Values estimated by a neural network for possibly hypothetical materials (not simulated directly):

| Formula | Theory | Remark | Unrelaxed work of separation [J/m²] |
|---|---|---|---|
| interface between largely disordered Sn3Au and amorphous HfO2, with 4.5 O/nm² at the interface | ML-r2SCAN | a learned potential made the glass | 2.51 |
| interface between SiW and amorphous SiO2 | ML-r2SCAN | a learned potential made the glass | 0.47 |
| interface between crystalline VC and amorphous ZrO2, with 2 O/nm² at the interface | ML-r2SCAN | a learned potential made the glass | 3.28 |
| interface between RhTl and amorphous Al2O3 | ML-r2SCAN | a learned potential made the glass | 0.30 |
| interface between crystalline Rh3Os and amorphous HfSiO4 | ML-r2SCAN | a learned potential made the glass | 0.81 |
| interface between largely disordered Zr3Hf and amorphous ZrO2, with 4.5 O/nm² at the interface | ML-r2SCAN | a learned potential made the glass | 3.88 |
| interface between FeSi and amorphous Al2O3 | ML-r2SCAN | a learned potential made the glass | 1.11 |
| interface between largely disordered Zr3Ir and amorphous ZrO2 | ML-r2SCAN | a learned potential made the glass | 4.37 |
| crystalline Ta3Lu on amorphous ZrO2 | ML-r2SCAN | a learned potential made the glass | 4.24 |
| interface between crystalline NbW and amorphous HfO2 | ML-r2SCAN | a learned potential made the glass | 3.01 |
| interface between Ag3Si and amorphous Al2O3 | ML-r2SCAN | a learned potential made the glass | 0.73 |
| interface between Zr3Ta and amorphous ZrO2 | ML-r2SCAN | a learned potential made the glass | 4.17 |
| interface between Mo3Al and amorphous HfO2 | ML-r2SCAN | a learned potential made the glass | 2.34 |
| interface between Y3Au and amorphous ZrO2, with 7 O/nm² at the interface | ML-r2SCAN | a learned potential made the glass | 4.19 |
| interface between Ni3Os and amorphous Al2O3 | ML-r2SCAN | a learned potential made the glass | 1.55 |
| interface between largely disordered CuNb and amorphous HfO2, with 7 O/nm² at the interface | ML-r2SCAN | a learned potential made the glass | 3.43 |
| interface between crystalline BiZrN2 and amorphous HfO2 | ML-r2SCAN | a learned potential made the glass | 1.49 |
| interface between Ta3V and amorphous Al2O3 | ML-r2SCAN | a learned potential made the glass | 3.13 |
| interface between crystalline Pd3Ru and amorphous Al2O3, with 4.5 O/nm² at the interface | ML-r2SCAN | a learned potential made the glass | 1.63 |
| interface between largely disordered Zn and amorphous SiO2 | ML-r2SCAN | a learned potential made the glass | 0.18 |
| interface between crystalline MoSc and amorphous HfSiO4, with 7 O/nm² at the interface | ML-r2SCAN | a learned potential made the glass | 2.51 |
| interface between AgSr and amorphous Al2O3, with 2 O/nm² at the interface | ML-r2SCAN | a learned potential made the glass | 2.26 |
| interface between Ni3Hf and amorphous ZrO2 | ML-r2SCAN | a learned potential made the glass | 2.85 |
| interface between OsZr and amorphous HfO2 | ML-r2SCAN | a learned potential made the glass | 3.42 |